Estimated by a model fitted to DFT

Q: What does ML-predicted HSE06 give for an extra, interstitial Li atom paired with interstitial Mn in monoclinic HfO2?
A: The binding energy (positive if they attract) (Li_i(+1) + Mn_i(+1) → Li_i–Mn_i(+2)) is -0.02 eV.

Task: estimate the ML-estimated HSE06 result for diffusing W interstitials with charge 0 in bixbyite Y2O3.
Answer: long-range migration barrier 1.94 eV

Q: What does ML-predicted r2SCAN give for Ta_Si + V_Si complex in the 0 charge state in Si (diamond-cubic)?
A: The kinetic barrier to long-range diffusion is 2.03 eV.

Task: estimate the ML-estimated HSE06 result for the Sr_Zn-Be_i complex in wurtzite ZnO in P63mc.
Answer: binding energy of the pair in charge state +2 0.18 eV

Task: estimate the ML-predicted HSE06 result for F at an O site beside a Cu atom occupying an In site in bixbyite In2O3 (remark: shallow levels aren't counted).
Answer: transition level above valence band (0/-1) 1.43 eV

Task: estimate the surrogate HSE06 result for the Sn_C substitutional defect as a nearest neighbour of one C atom in an interstitial position in 4H-SiC.
Answer: Fermi-level-dependent binding energy at the valence band's top 0.77 eV

Task: estimate the ML-predicted HSE06 result for one Sr atom in place of a host Zn atom and the Mg-on-Zn substitution side by side in InGaZnO4 in P2/m (an ordered alloy) (remark: shallow levels aren't counted).
Answer: +1/0 thermodynamic level (from VBM) 0.19 eV

Q: What does ML-r2SCAN give for Be_Zn bound to a nearest-neighbour Zn vacancy in charge state -2 in ZnS in F-43m (zinc-blende)?
A: The kinetic barrier to long-range diffusion is 1.6 eV.

Task: estimate the ML-r2SCAN result for mobile interstitial B in charge state -1 in zinc-blende GaSb.
Answer: hopping barrier for long-range diffusion 0.64 eV

Task: estimate the surrogate HSE06 result for a single O vacancy in the first coordination shell of Fe at a site normally held by La in hexagonal La2O3 (remark: shallow levels aren't counted).
Answer: ε(+4/+3) above the valence band maximum 0.1 eV

Task: estimate the ML-estimated HSE06 result for the Fe_Ga-S_As pair in zinc-blende GaAs in F-43m.
Answer: complex binding energy, Fe_Ga(0) + S_As(+1) → Fe_Ga–S_As(+1) 0.23 eV

Q: What does ML-predicted r2SCAN give for interstitial N atoms carrying total charge +2 in GaP in F-43m (zinc-blende)?
A: The hopping barrier for long-range diffusion is 1.51 eV.